A fitted model's guesses (not simulated directly).

lanthanum (001) on TiO2-ended barium titanate (001)
functional: ML-r2SCAN+rVV10 with HSE06 band edges
φ$_{Bn}$: -0.18 eV

Ti$_{9}$Be$_{2}$Fe$_{3}$As$_{8}$ in Pnma
functional: ML-r2SCAN
ω$_{p}$: 1.42 eV

a-As$_{0.54}$Se$_{0.37}$In$_{0.09}$
functional: ML-r2SCAN+rVV10
remark: a learned potential made the glass
formation energy relative to the pure elements: -0.08 eV atom⁻¹

a-Se$_{0.7}$Ge$_{0.17}$Sb$_{0.13}$
functional: ML-r2SCAN with HSE06's shift
remark: a learned potential made the glass; this method failed a lab check
estimated Tauc gap: 1.63 eV